Machine-learning estimates, not calculations

CoAl(110)/La2BiO2(101) / ML-predicted r2SCAN+rVV10 / interfacial work of separation: 1.8 J m-2
SrRuO3(100)/CuAlSe2(110) / ML-predicted r2SCAN+rVV10 (remark: this method failed a lab check: work of separation) / interfacial work of separation: 1.77 J m-2